As3Ca3F7Mg3Tc [P-1, no. 2] was studied in ML-DFT-HSE06, where its estimated energy gap equals 1.27 eV.
Within ML-DFT-HSE06, H25C25Br3O6 [Pc] is found to have an estimated energy gap of 3.57 eV.
AgGa10Mg2Te10 [P-3m1, no. 164] was studied in ML-DFT-HSE06, where its estimated energy gap equals 0.09 eV.
Within ML-G0W0 with spin-orbit coupling, GeTe3TlY [R3m, no. 160] is found to have an estimated energy gap of 0.99 eV.
Hg2Mg2S7Te [P1, no. 1] was studied in ML-HSEsol, where its estimated energy gap equals 2.15 eV.
rubidium hexabromotellurate (Rb2TeBr6) [Fm-3m, no. 225] was studied in ML-DFT-HSE06, where its estimated energy gap equals 2.52 eV.
Within ML-GW (G0W0@r2SCAN), Al2Cu2FrMn3SbTe6 [P-4m2, no. 115] is found to have an estimated energy gap of 1.32 eV.
Within ML-DFT-HSE06, AsBi3S3 [P2_1/m, no. 11] is found to have an estimated energy gap of 0.64 eV.
Within ML-DFT-HSE06, Mg2N5TaTiW [P6_3mc, no. 186] is found to have an estimated energy gap of 0.07 eV.
Within ML-DFT-HSE06, Be2TeZr2 [P-6m2, no. 187] is found to have an estimated energy gap of 0.00 eV.
potassium hexafluoroiridate(V) (KIrF6) [R-3, no. 148] was studied in ML-DFT-HSE06, where its estimated energy gap equals 1.95 eV.
O5Sc2Sr2 [Pbcm, no. 57] was studied in ML-DFT-HSE06, where its estimated energy gap equals 4.96 eV.